Estimated by a model fitted to DFT

hexagonal Mg(10-11) on a cubic GaAs(100) substrate / ML-r2SCAN+rVV10 (remark: this method failed a lab check: work of separation) / work of separation: 1.32 J/m^2
P6/mmm AlB2(0001) on R-3c NaNO3(0001) / ML-r2SCAN+rVV10 (remark: this method failed a lab check: work of separation) / work of separation: 3.1 J/m^2
hexagonal AuSn(10-11) on a hexagonal V2AlC(10-10) substrate / ML-r2SCAN+rVV10 / work of separation: 1.75 J/m^2
Pd(001)/NbSi2(0001) (C40 structure) stack / ML-r2SCAN+rVV10 (remark: this method has passed no lab check, and failed one on pairs that react) / work of separation: 4.45 J/m^2
cubic Pd16S7(110) on a B27-TiB(001) substrate / ML-r2SCAN+rVV10 / work of separation: 3.86 J/m^2
rhombohedral RbHoO2(10-11) on a tetragonal Sr3Ti2O7(001) substrate / ML-r2SCAN+rVV10 / work of separation: 0.48 J/m^2
tetragonal CoGa3(100) on a tetragonal AlInAs2(100) [zincblende (110)] substrate / ML-r2SCAN+rVV10 (remark: this method failed a lab check: work of separation) / work of separation: 1.38 J/m^2
orthorhombic FeB(001) on a monoclinic CuAl(001) substrate / ML-r2SCAN+rVV10 / work of separation: 3.2 J/m^2